Learned estimates of DFT results for possibly hypothetical materials (not first-principles results)

Q: What does ML-r²SCAN give for Sc5C2Br9 (space group No. 2)?
A: The G-modulus is 13.4 GPa.

Task: estimate the ML-r2SCAN+rVV10 with HSE06 band edges result for a Bi(0001)/thortveitite-structured Sc2Si2O7(111) stack.
Answer: barrier height ΦBn 2.41 eV

Q: What does ML-r2SCAN with HSE06 band edges give for WRh3 on α-Ga2O3(0001) (remark: this method failed a lab check)?
A: The barrier height ΦBn is 1.27 eV.

Task: estimate the ML-r²SCAN result for ordered CaPd2In0.5Al1.5 (space group No. 115).
Answer: bulk elastic modulus 90 GPa

Q: What does ML-r2SCAN+rVV10 give for melt-quenched amorphous InGaAgS (atomic ratio In:Ga:Ag:S = 23:8:7:62) (remark: a learned potential made the glass)?
A: The elastic modulus is 38.6 GPa.

Task: estimate the ML-r2SCAN+rVV10 result for the MgI2(01-11) (P-3m1)/Ca3Ti2O7(100) (Cmc2_1) interface (remark: this method failed a lab check).
Answer: W_sep 0.65 J/m2

Task: estimate the ML-r2SCAN+rVV10 result for bilayer VAgP2Se6 (remark: this method failed a lab check).
Answer: work of separation W_sep 0.263 J/m2

Q: What does ML-r²SCAN give for RhSn2 on InAlP2(001)?
A: The interfacial energy is 0.87 J/m2.

Q: What does ML-r2SCAN with HSE06 band edges give for the Ni5Ga3/AlN(000-1) contact (remark: this method failed a lab check)?
A: The barrier height ΦBn is 2.96 eV.

Task: estimate the ML-r2SCAN+rVV10 result for CoLa5Sb2 (space group No. 55).
Answer: E_form -0.83 eV per atom

Q: What does ML-r²SCAN give for a neutral iridium vacancy defect in Ir3Y2Si5 (space group No. 72) (Ir-rich)?
A: The ΔEf is 2.76 eV.

Task: estimate the ML-r2SCAN+rVV10 result for a neutral sulfur vacancy defect in HfLi2S3 (space group No. 12) (S-rich).
Answer: ΔEf 4.56 eV

Task: estimate the ML-r2SCAN+rVV10 with HSE06 band edges result for MoO3(100) (Pnma)/SiSe2(010) (Ibam).
Answer: valence band offset Ev(MoO3) − Ev(SiSe2) -2.43 eV

Task: estimate the ML-r2SCAN+rVV10 result for melt-quenched amorphous Si–Mg–O–N (30.7 at.% Si, 5 at.% Mg, 60.5 at.% O and 3.9 at.% N) (remark: a learned potential made the glass).
Answer: elastic modulus 80 GPa

Q: What does ML-r2SCAN+rVV10 give for a Ru(0001)/Sn-terminated 211 MAX-structured Zr2SnC(0001) stack (remark: this method failed a lab check)?
A: The W_sep is 3.65 J/m2.

Task: estimate the ML-r2SCAN+rVV10 result for Ag3Rb3P2Se8 (space group No. 217).
Answer: bulk elastic modulus 27.5 GPa

Task: estimate the ML-r²SCAN result for the Sc impurity in Cu at T = 550 K.
Answer: grain boundary segregation free energy -0.83 eV

Task: estimate the ML-r²SCAN result for AgMg3 (space group Cmcm).
Answer: plasma energy ħω_p 6.89 eV

Q: What does ML-r²SCAN give for Sc3Sr6C3S2O4 (space group No. 12)?
A: The plasma energy ħω_p is 1.38 eV.

Task: estimate the ML-r2SCAN+rVV10 result for Ca3LiNa2Cs3I12 (space group No. 11).
Answer: isotopically pure average lattice thermal conductivity at 300 K (r2SCAN, BTE) 0.295 W/(m K)

Task: estimate the ML-r2SCAN+rVV10 with HSE06 band edges result for R-3c Zr3O(0001) on I41/amd GdVO4(110) (remark: this method failed a lab check; 4f levels left out).
Answer: barrier height ΦBn 0.48 eV

Q: What does ML-r²SCAN give for BaCa4Ag5 (space group P4/mmm)?
A: The plasma energy ħω_p is 4.88 eV.

Task: estimate the ML-r2SCAN+rVV10 result for Al2MgCs2Te6 (space group No. 111).
Answer: G-modulus 10.4 GPa

Q: What does ML-r2SCAN+rVV10 give for amorphous Te74B26 oxynitride with 28% N (remark: a learned potential made the glass)?
A: The mass per unit volume is 4.91 g/cm3.

Task: estimate the ML-r²SCAN result for GaTa4C2P (space group No. 111).
Answer: E_form -0.62 eV per atom

Task: estimate the ML-r2SCAN with HSE06 band edges result for the ZrNi/3C-SiC(110) contact (remark: this method failed a lab check).
Answer: barrier height ΦBn 0.56 eV

Task: estimate the ML-HSE06 + spin-orbit coupling result for the InxAl1−xP (x = 0.5)/In0.3125Ga0.6875As0.5Sb0.5 heterojunction, coherently strained to (110)-oriented Ge (remark: this method failed a lab check).
Answer: valence band offset Ev(In0.5Al0.5P) − Ev(In0.3125Ga0.6875As0.5Sb0.5) -1.55 eV

Q: What does ML-r²SCAN give for Rh3Co2In12Ta (space group No. 194)?
A: The plasma energy ħω_p is 2.74 eV.

Q: What does ML-r²SCAN give for the (201) surface of Ce3NiFe (space group P21/m)?
A: The specific surface energy is 0.97 J/m2.

Q: What does ML-r2SCAN+rVV10 with HSE06 band edges give for the ThIr5(10-10) (P6/mmm)/As2Se3(010) (P2_1/c) contact (remark: this method failed a lab check)?
A: The barrier height ΦBn is 1.17 eV.

Task: estimate the ML-HSE06, on the structure from r2SCAN+U result for Ag2GeO3 (space group No. 19).
Answer: ε∞ 4.40

Q: What does ML-r²SCAN give for the Ta3Zr/a-Al2O3 interface, with 2 interfacial O atoms per nm² (remark: a learned potential made the glass; this method failed a lab check)?
A: The metal gate effective work function is 3.82 eV.